Surrogate-model predictions

- I4_1/amd WB(112) on Fm-3m Li2S(110): ML-r2SCAN+rVV10 (remark: this method failed a lab check: work of separation) work of separation 1.15 J m⁻²
- I4_1/amd Sn(100) on I4/mcm CsN3(110): ML-r2SCAN+rVV10 (remark: this method failed a lab check: work of separation) work of separation 0.11 J m⁻²
- F-43m ZnTe(111)B on R-3m SnSb2Te4(0001): ML-r2SCAN+rVV10 work of separation 0.28 J m⁻²
- P6_3/mmc Zr2InN(0001) on Pnma PtSi(101): ML-r2SCAN+rVV10 work of separation 4.3 J m⁻²
- Fd-3m YPt2(111) on P-3m1 Ti2O(0001): ML-r2SCAN+rVV10 work of separation 5.05 J m⁻²
- P6_3/mmc AuSn(10-11) on P4/mmm CuAu(101): ML-r2SCAN+rVV10 work of separation 1.87 J m⁻²
- I4/mcm Hf2Ge(211) on P63/mmc Cd(0001): ML-r2SCAN+rVV10 work of separation 1.92 J m⁻²
- Pm-3m TaIr3(111) on P3121 GaPO4(0001): ML-r2SCAN+rVV10 (remark: this method failed a lab check: work of separation) work of separation 2.18 J m⁻²
- P6/mmm SrAg5(10-10) on Fm-3m AgCl(100): ML-r2SCAN+rVV10 (remark: this method failed a lab check: work of separation) work of separation 1.52 J m⁻²
- I41/amd Sn(110) on P6/mmm ThIr5(10-10): ML-r2SCAN+rVV10 work of separation 2.78 J m⁻²
- I4_1/amd LuPO4(110) on P4_2/mnm MgTa2O6(100): ML-r2SCAN+rVV10 work of separation 2 J m⁻²
- I4_1/a CaMoO4(112) on P4_2/nmc HfO2(100): ML-r2SCAN+rVV10 work of separation 0.96 J m⁻²
- Pa-3 MgSe2(100) on Fm-3m BaO(100): ML-r2SCAN+rVV10 work of separation 0.45 J m⁻²
- R-3m Bi(0001) on P-3m1 Co2AlSi2(0001): ML-r2SCAN+rVV10 work of separation 0.63 J m⁻²
- Fd-3m LaRu2(111) on P6_3/mmc LiO(0001): ML-r2SCAN+rVV10 (remark: this method failed a lab check: work of separation) work of separation 5.54 J m⁻²
- C2/m Ni3Sn4(001) on P-43n Ag3PO4(100): ML-r2SCAN+rVV10 (remark: this method failed a lab check: work of separation) work of separation 1.61 J m⁻²